PdCu7 in Fm-3m | ML-DFT-r2SCAN | B_0 166 GPa
tribarium silicate in I4/mcm, #140, N_O, in the growth that favours it most | ML-r2SCAN with HSE06 band edges (remark: further charges may be stable) | defect formation energy at mid-gap 0.68 eV
manganese tantalum vanadium oxide MnTaV2O6 in P-42m, #111 | ML-r2SCAN+U | hole effective mass m_h* 9.4 mₑ
Ag4CdSe7Si2 in Cc, #9 | ML-DFT-r2SCAN | static dielectric constant 10.9
Rh(001)/YTaO4(−111) stack | ML-r2SCAN+rVV10 (remark: this method failed a lab check) | separation work 1.39 J/m²
Be3O(PO4) in I4/mmm | ML-DFT-r2SCAN | B_0 152 GPa
manganese magnesium oxide MnMg3O4 in P-62c, #190 | ML-DFT-HSE06 | rigidity modulus 105 GPa
NaLiMgH6Pt in C2/m | ML-DFT-HSE06 | predicted VBM–CBM gap 2.94 eV